Machine-learning estimates, not calculations

{"formula": "Fm-3m NbC(100) on P63/mmc Tc(0001)", "xc": "estimated r²SCAN+rVV10", "ideal work of separation [J/m^2]": 3.52}
{"formula": "cubic Rh(100) on an orthorhombic CoB(001) substrate", "xc": "estimated r²SCAN+rVV10", "ideal work of separation [J/m^2]": 5.24}
{"formula": "hexagonal Sm(0001) on a cubic GaP(110) substrate", "xc": "estimated r²SCAN+rVV10", "remark": "this method failed a lab check: work of separation", "ideal work of separation [J/m^2]": 2.25}
{"formula": "cubic BN(110) on a trigonal GeO₂(10-11) substrate", "xc": "estimated r²SCAN+rVV10", "ideal work of separation [J/m^2]": 1.58}
{"formula": "monoclinic TiO(20-1) on an orthorhombic Pb₂OClF(010) substrate", "xc": "estimated r²SCAN+rVV10", "remark": "this method failed a lab check: work of separation", "ideal work of separation [J/m^2]": 0.55}
{"formula": "tetragonal LaOCl(001) on a tetragonal ZnSnP₂(100) substrate", "xc": "estimated r²SCAN+rVV10", "ideal work of separation [J/m^2]": 0.35}
{"formula": "TiSi-terminated Ti₅Si₃(10−11)–Co(0001) interface", "xc": "estimated r²SCAN+rVV10", "remark": "this method has passed no lab check, and failed one on pairs that react", "ideal work of separation [J/m^2]": 3.75}
{"formula": "tetragonal Cu₂ZnSnS₄(100) on a cubic TlBr(100) substrate", "xc": "estimated r²SCAN+rVV10", "ideal work of separation [J/m^2]": 0.26}
{"formula": "hexagonal AlB₂(10-11) on a cubic Ag₃PO₄(110) substrate", "xc": "estimated r²SCAN+rVV10", "remark": "this method failed a lab check: work of separation", "ideal work of separation [J/m^2]": 2.13}
{"formula": "I41/amd HfSiO4(100) on Pnnm CaBr2(010)", "xc": "estimated r²SCAN+rVV10", "ideal work of separation [J/m^2]": 0.56}
{"formula": "tetragonal MoSi₂(110) on a tetragonal ZnF₂(100) substrate", "xc": "estimated r²SCAN+rVV10", "remark": "this method failed a lab check: work of separation", "ideal work of separation [J/m^2]": 0.71}
{"formula": "I4/mmm In(101) on Fm-3m CrN(100)", "xc": "estimated r²SCAN+rVV10", "remark": "this method failed a lab check: work of separation", "ideal work of separation [J/m^2]": 0.82}
{"formula": "C2/m NbTe2(20-1) on Fm-3m DyH2(111)", "xc": "estimated r²SCAN+rVV10", "ideal work of separation [J/m^2]": 1.38}
{"formula": "tetragonal FePt(001) on a hexagonal NdGa₂(0001) substrate", "xc": "estimated r²SCAN+rVV10", "ideal work of separation [J/m^2]": 3.91}
{"formula": "cubic LiZnN(110) on a trigonal SiO₂(01-11) substrate", "xc": "estimated r²SCAN+rVV10", "ideal work of separation [J/m^2]": 2.08}
{"formula": "I4/mmm In(110) on R-3c InBO3(10-14)", "xc": "estimated r²SCAN+rVV10", "remark": "this method failed a lab check: work of separation", "ideal work of separation [J/m^2]": 0.62}
{"formula": "orthorhombic Ag₂BaSnSe₄(001) on an orthorhombic GeAsSe(001) substrate", "xc": "estimated r²SCAN+rVV10", "ideal work of separation [J/m^2]": 0.28}
{"formula": "cubic MgO(100) on an orthorhombic Sr₃P₄(100) substrate", "xc": "estimated r²SCAN+rVV10", "ideal work of separation [J/m^2]": 0.36}
{"formula": "orthorhombic Ru₅Si₃(010) on a trigonal MgAl₂C₂(10-11) substrate", "xc": "estimated r²SCAN+rVV10", "remark": "this method failed a lab check: work of separation", "ideal work of separation [J/m^2]": 2.55}
{"formula": "cubic HfC(100) on a rhombohedral LaCuO₂(11-20) substrate", "xc": "estimated r²SCAN+rVV10", "remark": "this method failed a lab check: work of separation", "ideal work of separation [J/m^2]": 1.34}
{"formula": "P42/mnm MgH2(100) on Cmcm InBr(010)", "xc": "estimated r²SCAN+rVV10", "ideal work of separation [J/m^2]": 0.22}
{"formula": "cubic ZrMo₂(111) on a hexagonal MoTe₂(0001) substrate", "xc": "estimated r²SCAN+rVV10", "remark": "this method failed a lab check: work of separation", "ideal work of separation [J/m^2]": 1.63}
{"formula": "Sc-terminated ScB₂(11−21)–CoAl(110) interface", "xc": "estimated r²SCAN+rVV10", "remark": "this method has passed no lab check, and failed one on pairs that react", "ideal work of separation [J/m^2]": 2.33}
{"formula": "cubic YIr₂(111) on a cubic YPo(100) substrate", "xc": "estimated r²SCAN+rVV10", "ideal work of separation [J/m^2]": 1.69}
{"formula": "cubic AlAs(110) on a tetragonal LaCuOSe(100) substrate", "xc": "estimated r²SCAN+rVV10", "ideal work of separation [J/m^2]": 0.76}
{"formula": "hexagonal Ho(0001) on a tetragonal V₃B₂(110) substrate", "xc": "estimated r²SCAN+rVV10", "ideal work of separation [J/m^2]": 4.13}
{"formula": "cubic MgPd(100) on a trigonal Cs₂PtC₂(11-20) substrate", "xc": "estimated r²SCAN+rVV10", "remark": "this method failed a lab check: work of separation", "ideal work of separation [J/m^2]": 1.18}
{"formula": "cubic ScPd₃(100) on a rhombohedral BaTiO₃(11-20) substrate", "xc": "estimated r²SCAN+rVV10", "remark": "this method failed a lab check: work of separation", "ideal work of separation [J/m^2]": 1.56}
{"formula": "cubic PdCu₃(100) on a cubic SrTiO₃(100) substrate", "xc": "estimated r²SCAN+rVV10", "remark": "this method failed a lab check: work of separation", "ideal work of separation [J/m^2]": 1.49}
{"formula": "trigonal MgBr₂(0001) on a SiO₂(110) [I-42d] substrate", "xc": "estimated r²SCAN+rVV10", "ideal work of separation [J/m^2]": 0.2}
{"formula": "Fd-3m LuRh2(110) on I-42d ZnGeP2(110)", "xc": "estimated r²SCAN+rVV10", "remark": "this method failed a lab check: work of separation", "ideal work of separation [J/m^2]": 3.06}
{"formula": "BaF₂(111)–Co(0001) interface", "xc": "estimated r²SCAN+rVV10", "remark": "this method failed a lab check: a work of adhesion's change between two substrates", "ideal work of separation [J/m^2]": 0.51}